# Surrogate-model predictions for real and hypothetical materials (not first-principles results)

Compound  Theory  Density [g/cm^3]
Al-Mg-Sc-O glass (cation ratio Al:Mg:Sc = 60:23:17)  an ML model of a learned potential  3.08
gallium-germanium-tellurium glass (9 at.% Ga, 10 at.% Ge and 81 at.% Te)  an ML model of a learned potential  5.46
amorphous Si44S43Se13  an ML model of a learned potential  2.11
Si$_{29.9}$La$_{6.8}$Al$_{1.1}$O$_{42.9}$N$_{19.3}$ glass  an ML model of a learned potential  3.41
Sr-Si-Al-O glass (cation ratio Sr:Si:Al = 50:33:17)  an ML model of a learned potential  3.63
gallium-silicon-selenium glass (45 at.% Ga, 14 at.% Si and 41 at.% Se)  an ML model of a learned potential  4.40
gallium-selenium-sulfur glass (10 at.% Ga, 85 at.% Se and 5 at.% S)  an ML model of a learned potential  4.10
germanium-antimony-tellurium-selenium glass (9 at.% Ge, 12 at.% Sb, 42 at.% Te and 37 at.% Se)  an ML model of a learned potential  5.13
Si$_{20.8}$Ta$_{12.7}$O$_{52.5}$N$_{14}$ glass  an ML model of a learned potential  4.38
SbO$_3$ glass  an ML model of a learned potential  4.24
germanium-antimony-tellurium-selenium glass (44 at.% Ge, 15 at.% Sb, 4 at.% Te and 37 at.% Se)  an ML model of a learned potential  4.96
amorphous S35Ge20Se45  an ML model of a learned potential  3.21
Mg-Ga-La-O glass (cation ratio Mg:Ga:La = 57:33:10)  an ML model of a learned potential  3.95
Sr-Al-Si-O glass (cation ratio Sr:Al:Si = 45:40:15)  an ML model of a learned potential  3.58
amorphous Ge24Si19Se57  an ML model of a learned potential  3.84
Si$_{31.7}$Sc$_{3.1}$O$_{59.3}$N$_{5.9}$ glass  an ML model of a learned potential  2.38
Mg$_{31.6}$Si$_{14.9}$O$_{38}$N$_{15.5}$ glass  an ML model of a learned potential  2.86
germanium-antimony-sulfur glass (11 at.% Ge, 41 at.% Sb and 48 at.% S)  an ML model of a learned potential  4.24
amorphous Si85La11Ti4 oxide  an ML model of a learned potential  2.61
silicon-sulfur glass (13 at.% Si and 87 at.% S)  an ML model of a learned potential  1.85
gallium-silicon-tellurium glass (17 at.% Ga, 15 at.% Si and 68 at.% Te)  an ML model of a learned potential  4.80
Si$_{28.3}$Al$_{8.5}$O$_{51.2}$N$_{12}$ glass  an ML model of a learned potential  2.51
Si$_{25.4}$Sc$_{11.9}$O$_{50.8}$N$_{11.9}$ glass  an ML model of a learned potential  2.83
amorphous Pt24Ga16Se27Te33  an ML model of a learned potential  5.17
amorphous Sb93Mg7 oxide  an ML model of a learned potential  4.34
amorphous Sb28Ga42Se30  an ML model of a learned potential  5.11
germanium-arsenic-tellurium glass (18 at.% Ge, 17 at.% As and 65 at.% Te)  an ML model of a learned potential  5.27
amorphous Mg55Si25La20 oxynitride with 40% N  an ML model of a learned potential  3.92
amorphous Al40La23Mg19Si18 oxide  an ML model of a learned potential  3.81
amorphous Sn41S33Y18Mg8 oxynitride with 13% N  an ML model of a learned potential  4.40
amorphous La58Si42 oxynitride with 12% N  an ML model of a learned potential  5.02
amorphous S95Sc5 oxynitride with 27% N  an ML model of a learned potential  3.08